| formula | method | free energy of segregation to grain boundaries [eV] |
|---|---|---|
| solid solution of oxygen in titanium at a temperature of 550 K | ML-r²SCAN | -0.09 |
| solid solution of scandium in aluminum at a temperature of 450 K | ML-r²SCAN | -0.39 |
| Ba in Ta at 600 K | ML-r²SCAN | -1.69 |
| solid solution of aluminum in rhodium at a temperature of 700 K | ML-r²SCAN | -0.17 |
| Cu in Au at 750 K | ML-r²SCAN | -0.16 |
| solid solution of indium in silver at a temperature of 900 K | ML-r²SCAN | -0.11 |
| solid solution of niobium in tungsten at a temperature of 500 K | ML-r²SCAN | -0.36 |
| solid solution of gold in titanium at a temperature of 750 K | ML-r²SCAN | -0.33 |
| solid solution of hydrogen in copper at a temperature of 800 K | ML-r²SCAN | -0.20 |
| solid solution of bromine in copper at a temperature of 500 K | ML-r²SCAN | -1.15 |
| solid solution of nitrogen in palladium at a temperature of 600 K | ML-r²SCAN | -0.36 |
| Mg in Cu at 900 K | ML-r²SCAN | -0.44 |
| Ca in Cu at 750 K | ML-r²SCAN | -1.34 |
| solid solution of strontium in rhodium at a temperature of 600 K | ML-r²SCAN | -1.84 |
| solid solution of gallium in platinum at a temperature of 650 K | ML-r²SCAN | -0.10 |
| solid solution of oxygen in copper at a temperature of 700 K | ML-r²SCAN | -0.82 |